These calculated values have been blurred a little, so none is exact

crystal & system & theory & remark & CBM-referenced depth of ε(+4/+1) [eV] \\
\hline
wurtzite AlN & C on N's site & approximate HSE06 & C_N(+4) may not be converged & 4.68 \\